Neural-network predictions (not simulated directly):

compound	space group	case	functional	remark	result
CaBiF5	Immm	-	ML-r2SCAN meta-GGA	-	hole mass 1.3 m_e
BeSr4Sb2Te2	Pccm	Al substitutional on Be	ML-HSE06 hybrid DFT	further charges may be stable	transition level above valence band (+1/0) 1.1 eV
ScBe26Si6B12Os6	P3m1	-	ML-r2SCAN meta-GGA	-	estimated band gap 0.0 eV
Al4Ga3NiMo	P3m1	(10-12) surface	ML-r2SCAN meta-GGA	-	work function 4.3 eV